{"formula": "junction between YAl0.75Sc0.25O3 and AgTa0.5Sb0.5O3, coherently strained to (001)-oriented LaAl0.75Sc0.25O3", "xc": "an ML model of a dielectric-dependent hybrid + SOC", "remark": "this method failed a lab check", "valence-band offset (YAl0.75Sc0.25O3 minus AgTa0.5Sb0.5O3) [eV]": -0.69}
{"formula": "SrZr0.5Sn0.5O3/PbTiO3 on SrTiO3(001)", "xc": "an ML model of a dielectric-dependent hybrid + SOC", "remark": "this method failed a lab check", "valence-band offset (SrZr0.5Sn0.5O3 minus PbTiO3) [eV]": -1.79}
{"formula": "junction between potassium tantalate and SrHf0.5Ti0.5O3, coherently strained to (001)-oriented KNbO3", "xc": "an ML model of a dielectric-dependent hybrid + SOC", "remark": "this method failed a lab check", "valence-band offset (KTaO3 minus SrHf0.5Ti0.5O3) [eV]": 0.00}
{"formula": "junction between Ba0.5Sr0.5Sn0.25Ge0.75O3 and BiLuO3, coherently strained to (001)-oriented Ba0.5Sr0.5Sn0.25Ti0.75O3", "xc": "an ML model of a dielectric-dependent hybrid + SOC", "remark": "this method failed a lab check", "valence-band offset (Ba0.5Sr0.5Sn0.25Ge0.75O3 minus BiLuO3) [eV]": -1.16}
{"formula": "junction between β-Al1.25In0.5Ga0.25O3 and β-AlIn0.5Ga0.5O3, coherently strained to (001)-oriented β-Ga2O3", "xc": "an ML model of a dielectric-dependent hybrid + SOC", "remark": "this method failed a lab check", "valence-band offset (β-Al1.25In0.5Ga0.25O3 minus β-AlIn0.5Ga0.5O3) [eV]": -0.16}
{"formula": "junction between lead titanate and YAl0.25In0.75O3, coherently strained to (001)-oriented LSAT", "xc": "an ML model of a dielectric-dependent hybrid + SOC", "remark": "this method failed a lab check", "valence-band offset (PbTiO3 minus YAl0.25In0.75O3) [eV]": 1.16}
{"formula": "junction between PbZr0.25Hf0.75O3 and Sr0.5Pb0.5SnO3, coherently strained to (001)-oriented YScO3", "xc": "an ML model of a dielectric-dependent hybrid + SOC", "remark": "this method failed a lab check", "valence-band offset (PbZr0.25Hf0.75O3 minus Sr0.5Pb0.5SnO3) [eV]": 0.32}
{"formula": "junction between β-AlIn0.5Ga0.5O3 and β-Al1.25In0.5Ga0.25O3, coherently strained to (010)-oriented β-Al0.25Ga1.75O3", "xc": "an ML model of a dielectric-dependent hybrid + SOC", "remark": "this method failed a lab check", "valence-band offset (β-AlIn0.5Ga0.5O3 minus β-Al1.25In0.5Ga0.25O3) [eV]": 0.10}
{"formula": "PbZrO3/Ba0.5Pb0.5ZrO3 on YGa0.25Lu0.75O3(001)", "xc": "an ML model of a dielectric-dependent hybrid + SOC", "remark": "this method failed a lab check", "valence-band offset (PbZrO3 minus Ba0.5Pb0.5ZrO3) [eV]": 0.25}
{"formula": "junction between lead metastannate and PbHf0.5Ti0.5O3, coherently strained to (001)-oriented PbHfO3", "xc": "an ML model of a dielectric-dependent hybrid + SOC", "remark": "this method failed a lab check", "valence-band offset (PbSnO3 minus PbHf0.5Ti0.5O3) [eV]": -0.31}
{"formula": "La0.5Y0.5ScO3/NaSbO3 on SrTiO3(001)", "xc": "an ML model of a dielectric-dependent hybrid + SOC", "remark": "this method failed a lab check", "valence-band offset (La0.5Y0.5ScO3 minus NaSbO3) [eV]": 0.82}
{"formula": "junction between La0.5Y0.5ScO3 and potassium niobate, coherently strained to (001)-oriented KNb0.75Sb0.25O3", "xc": "an ML model of a dielectric-dependent hybrid + SOC", "remark": "this method failed a lab check", "valence-band offset (La0.5Y0.5ScO3 minus KNbO3) [eV]": -0.14}